Properties predicted by machine learning for possibly hypothetical materials:

Calculations on monoclinic Ag2NiGeF8 (#10) with ML-r2SCAN+U shifted to the HSE06 gap yield a Abbe number of 51.
Calculations on a neutral magnesium vacancy defect (Va_Mg) in monoclinic MgV4Se8 (#12) with ML-DFT (r2SCAN) yield a change of the net moment by a vacancy of -1.30 μB.